Estimated by a model fitted to DFT

ML-estimated HSE06 gives substitutional S on the O sublattice beside Cu substituting for Hf in monoclinic HfO2 a binding energy (positive if they attract) (between neutral defects) of 4.15 eV.